formula, symmetry, method, remark, result
glassy Y₂₈.₁Si₁₁Ti₁.₆O₄₂.₆N₁₆.₆, -, ML-HSE06, a learned potential made the glass, estimated band gap including tail states 3.83 eV
zirconium cobalt arsenide (ZrCo₂As₂), "I4/mmm, #139", ML-r2SCAN, -, formation energy from the elements -0.48 eV/atom
"Al₀.₆₂₅Ga₀.₃₇₅As₀.₈₁₂₅P₀.₁₈₇₅/GaAs, pseudomorphic on GaAs(001)", -, ML-HSE06 + spin-orbit coupling, this method failed a lab check, CBM of the second layer relative to the first layer -0.20 eV
Li₂Fe₅Si₅O₁₆, "P1, #1", ML-r2SCAN+U and HSE06, -, clamped-ion dielectric permittivity ε(∞) 2.92
YPt₂ in contact with AlSb(110), -, ML-r2SCAN, -, interface energy 0.17 J/m2
ML h-BN/HfTe₂ interface, -, ML-r2SCAN+rVV10 with HSE06 band edges, this method failed a lab check, n-type SBH 3.75 eV
intermetallic Sc₄Cu₂In₅, "R3, #146", ML-r2SCAN, -, resistivity ρ at 300 K 36.2 uOhm cm
rubidium lithium cerium telluride (RbLiCeTe₃), "P2₁/m, #11", ML-r2SCAN+rVV10, -, hole eff. mass 2.71 m0